A fitted model's guesses for materials that may not exist (not simulated directly).

Within ML-r²SCAN+rVV10, P74H26 glass (ρ = 2.136 g/cm³) (remark: a learned potential made the glass) is found to have an energy of formation of 0.18 eV/atom. Within ML-r²SCAN+rVV10, TeS2O8 (C2/c) (at 300 kelvin) is found to have a k_L (no isotope scattering) of 1.42 W/(m K). Within ML-r²SCAN+rVV10 with HSE06 band edges, the orthorhombic Bi2TeO6(110)/orthorhombic RuP2(010) heterojunction is found to have a valence-band edge of Bi2TeO6 above that of RuP2 of -1.73 eV. amorphous Zr40Si28Hf21W11 oxide was studied in ML-r²SCAN+rVV10 (remark: a learned potential made the glass), where its E-modulus equals 92 GPa. Pd2TiO6 (Pnnm) was studied in ML-r2SCAN, where its ΔE_f equals -1.40 eV/atom. Within ML-r²SCAN+rVV10, monolayer SnO on a Re(0001) electrode is found to have a W_ad (unrelaxed) of 1.65 J/m2. Nb6OsRh (P-6m2) was studied in ML-r2SCAN, where its predicted electronic band gap equals 0.00 eV. amorphous SiO2/HfO2 with a mixed-oxide dipole layer (50% Gd, 50% Ti) was studied in ML-r2SCAN (remark: a learned potential made the glass; this method failed a lab check; the HfO2 is largely crystalline), where its shift in threshold voltage equals -0.221 V.